Formula, Space group, System, Functional, Remark, Result
TiCdO3, P4mm, "neutral O-site vacancy (V(O)), O-rich", ML-r2SCAN meta-GGA, -, formation energy 4.15 eV
Cu4CaGe2, R-3m, -, ML-r2SCAN meta-GGA, -, shear modulus 30.7 GPa
perovskite GdScO3(001)/monoclinic YTaO4(010) heterointerface, -, -, ML-r²SCAN+rVV10 with HSE06 band edges, 4f levels left out, valence offset (film less substrate) 0.98 eV
AlPd6Ge(118) slab, P4/mmm, -, ML-r2SCAN meta-GGA, -, surface energy 1.46 J/m2
HfGe2N4, Pnma, -, ML-r2SCAN meta-GGA, -, predicted band gap 2.19 eV
Fm-3m RbF(100) on C2/c CaAl4O7(100), -, -, ML-r²SCAN+rVV10 with HSE06 band edges, -, valence offset (film less substrate) -1.71 eV
Ru3Pd9Ir3Bi2Hf7(10-2) slab, Pm, -, an ML model of the study of adsorption in HSE06+D4 (starting from r²SCAN's structures), -, adsorption energy of CO by HSE06+D4 -2.29 eV
WNb(010) slab, Cmmm, -, an ML model of the study of adsorption in HSE06+D4 (starting from r²SCAN's structures), -, adsorption energy of O by HSE06+D4 -2.38 eV
amorphous La49Bi25Hf17Ta9 oxide, -, -, ML-r²SCAN with HSE06's shift, a learned potential made the glass; this method failed a lab check, predicted Tauc gap 3.79 eV
LiAlSiO4, Pnma, -, ML-r2SCAN meta-GGA, without LO-TO splitting, highest zone-center phonon 1065 cm-1
Sn3SeS3, Cmcm, "Se and S on each other's sites, charge: 0", ML-r²SCAN+rVV10, -, energy to exchange two nearby atoms -0.03 eV
CoLa6Cl11, P42/n, -, ML-HSE06 hybrid DFT, -, predicted band gap 1.21 eV
"rhombohedral CuAlO2(01-12)/orthorhombic GeS(100) heterointerface, coincidence cell 2", -, -, ML-r²SCAN+rVV10 with HSE06 band edges, -, valence offset (film less substrate) -0.69 eV
a-SiO2/a-HfO2 (oxide layer: 75% Ba + 25% Zr), -, -, ML-r2SCAN meta-GGA, a learned potential made the glass; this method failed a lab check; the HfO2 is largely crystalline, threshold shift -1.134 V
Si/Si1−xGex (x = 0.59375) on Si0.5Ge0.5(001), -, -, ML-HSE06 + SOC, this method failed a lab check, hole barrier from the first layer into the second -0.36 eV
Be2CON2, Pnma, "diffusion of interstitial C, ion charge: 2, path: the easiest", ML-HSE06 on a learned potential's paths, -, migration barrier 0.79 eV
BeIn2SiN4, P63, (11-20) surface, ML-r2SCAN meta-GGA, -, ionization potential 5.12 eV
Sr0.9Zr0.1O1.1/GaN stack, -, -, ML-r²SCAN with hybrid band edges, a learned potential made the glass; this method failed a lab check, electron barrier 1.19 eV
NiAlNbO5, P-1, -, ML-r²SCAN+U, without LO-TO splitting, highest zone-center phonon 866 cm-1
P42/ncm AuBr(001) on Pnma YAlO3(001), -, -, ML-r²SCAN+rVV10, this method failed a lab check, work of separation 0.33 J/m²
CuCsTe(01-15) slab, R-3, -, ML-r2SCAN meta-GGA, -, surface energy 0.15 J/m2
amorphous Mg73Si16Ta11 oxide, -, -, ML-HSE06 hybrid DFT, a learned potential made the glass, predicted gap with tail states 5.03 eV
Ag4Ti10Se3(011) slab, Cmm2, -, ML-r2SCAN meta-GGA, -, surface energy 1.34 J/m2
AlCuSe2, I-42d, Mg replacing Cu (Mg(Cu)), ML-HSE06 hybrid DFT, further charges may be stable, transition level above valence band (+1/0) 2.25 eV